This document contains no calculations or measurements, only machine-learned estimates of what each named method would give. Some random noise has been added.

This section concerns Cu(111) in contact with tugarinovite-type MoO2(100) across an interface containing Cl at 8.5 atoms per nm² (remark: not checked against measurements), whose relaxed work of adhesion in ML-r2SCAN is 0.40 J/m².
In ML-r2SCAN, the relaxed work of adhesion associated with SrF2(110) (fluorite structure) coated with Cu(111), with 7.5 atoms of N per square nanometre at the boundary (remark: not checked against measurements) is 0.04 J/m2.
In ML-r2SCAN+rVV10, the relaxed separation work associated with Os(0001) on W-ended tungsten carbide-type WC(0001) with a sheet density of 1.0e15 Cl atoms per cm² trapped beneath the film (remark: this method has passed no lab check, and failed one on pairs that react) is 0.4 J/m2.
Density functional theory with ML-r2SCAN+rVV10 puts the film-substrate work of separation (including relaxation, with the impurity remaining on the surface where it is more stable) for the interface between In(101) and ZnO(10-10) (wurtzite structure) containing 1.2e15 atoms/cm² of S (remark: this method failed a lab check: a work of adhesion's change between two substrates) at 0.8 J/m2.
ML-r2SCAN+rVV10 puts the relaxed film-substrate work of separation for the Au(001)/SnO2(100) (rutile structure) interface after the addition of an amount of Cr equivalent to 0.18 ML (remark: this method failed a lab check: a work of adhesion's change between two substrates) at 1.0 J/m².
Within ML-r2SCAN+rVV10, the relaxed work of adhesion for a film of TiN(001) on MnP-type NiGe(210) with N at a coverage of 0.33 ML at the interface (remark: this method has passed no lab check, and failed one on pairs that react) comes to 1.4 J/m2.
Within the ML-r2SCAN+rVV10 approximation, the relaxed separation energy per unit area for an overlayer of Ru(0001) on MoO3(100) (molybdite structure) with 5.2 atoms of S per square nanometre at the buried interface (remark: this method failed a lab check: a work of adhesion's change between two substrates) takes the value about 0.46 J/m².
Next is In(101) bonded to B-ended TaB2(0001) (aluminium diboride structure) with 5.4 atoms/nm² of Cr in between (remark: not checked against measurements), where ML-r2SCAN puts the impurity-modified work of separation at about 2.0 J/m2.
When Al(111)/MoO2(010) (tugarinovite structure) with Cl at a dose of 1.1e15 cm^-2 between film and substrate (remark: this method has passed no lab check, and failed one on pairs that react) is treated with ML-r2SCAN+rVV10, the relaxed adhesion energy (work per area to split the interface, minimized over which surface keeps the impurity) is 0.7 J/m².
Note that the ML-r2SCAN+rVV10 work of adhesion (energy per area to part the interface into relaxed surfaces, leaving the impurity where the energy is lower) for YF3(001) (β-YF3 structure) coated with W(110), with 11.5 atoms/nm² of N at the boundary (remark: this method failed a lab check: a work of adhesion's change between two substrates) is 0.9 J/m².
With the ML-r2SCAN+rVV10 functional, the work of separation for Ni(111) on Pt-ended PtCoO2(0001) (delafossite structure) with Cl impurities at 1.5e15 cm⁻² between them (remark: this method has passed no lab check, and failed one on pairs that react) works out to 1.6 J/m².
We consider the Pd(001)/W-ended CuAl2-type W2B(001) junction incorporating S at a coverage of 1/3 ML (remark: this method has passed no lab check, and failed one on pairs that react), for which the ML-r2SCAN+rVV10 work of separation after relaxation is about 2.7 J/m².
